Surrogate-model predictions

Q: What does ML-estimated HSE06 give for a complex of an interstitial Li atom and Ag occupying one Hf site at nearest-neighbour separation in monoclinic HfO2?
A: The binding energy (positive if they attract) (Ag_Hf(+1) + Li_i(+1) → Ag_Hf–Li_i(+2)) is 0.2 eV.

Task: estimate the ML-HSE06 result for the nearest-neighbour pair of substitutional Te on the C site and Co on the C sublattice in 4H-SiC.
Answer: energy lowering upon pairing, Co_C(+1) + Te_C(+2) → Co_C–Te_C(+3) -0.36 eV

Task: estimate the ML-predicted HSE06 result for a complex of selenium substituting for silicon and interstitial chromium in diamond cubic Si.
Answer: E_B (neutral) 0.98 eV

Task: estimate the ML-estimated HSE06 result for Y substituting for Ga next to a Mn atom at an interstitial site in wurtzite GaN.
Answer: complex binding energy with E_F at the conduction band's bottom 0.25 eV